Output of a DFT surrogate for known or invented materials (not first-principles results):

We ran ML-PBEsol with spin–orbit coupling on Ca3TbNi3Au3 (P-62m) and found that its electron-phonon resistivity at 300 K is 25.3 uOhm cm.

We ran ML-r²SCAN on the (101) facet of W23TcN48 (C222) and found that its r2SCAN-calculated fluorine adsorption energy ΔE_F is -1.22 eV.

We ran ML-r2SCAN+rVV10 on C2H2CdIN3S (Pbcn) and found that its effective mass of holes is 3.19 m_0.

When Ir3W on amorphous Al2O3 is calculated with ML-r²SCAN (remark: a learned potential made the glass), the W_sep (unrelaxed) is 1.75 J m-2.

When Na3WO4(OH)2·2H2O (P21/c) is calculated with ML-r²SCAN (remark: without LO-TO splitting), the highest phonon wavenumber at q = 0 (without LO–TO splitting) is 3775 1/cm.

We ran ML-r2SCAN+rVV10 on Fm-3m Pt(111) on R-3m RbSmSe2(10-14), fit 2 (remark: this method failed a lab check) and found that its work of separation (WoS) is 1.45 J m-2.

We ran ML-r2SCANh on Li2SnGeS4 (Cm) and found that its ΔHf is -0.91 eV/atom.

We ran ML-HSE06 with spin–orbit coupling on the junction between MgSe and Zn0.4375Cd0.5625Se (substrate: GaAs(001)) (remark: this method failed a lab check) and found that its CBO (Zn0.4375Cd0.5625Se − MgSe) is -0.93 eV.

When Y2Te3 (Pmn21) is calculated with ML-HSE06, the estimated electronic band gap is 0.86 eV.

When O vacancy (V_O) diffusion in Hf7ZrO16 (I-4m2) (ion charge: -2, path: the easiest) is calculated with ML-r2SCAN on a learned potential's paths, the E_mig is 0.34 eV.

We ran ML-r²SCAN on Nb14RhZn (Cmmm) and found that its bulk modulus B0 is 178 GPa.

When the (110) surface of Be2Al3BS8 (P1) is calculated with ML-r2SCAN+rVV10, the γ_surf is 0.70 J m-2.